ML-r²SCAN gives Zn₂₃Tm₆ in Fm3̄m a −ε_1/ε_2 at 633 nm of 0.16.